Estimated by a model fitted to DFT

monoclinic hafnium(IV) oxide (P2$_1$/c), Cu interstitial complexed with the Ni interstitial; ML-estimated HSE (remark: shallow levels aren't counted); transition level ε(+3/+2) measured from the VBM: 2.2 eV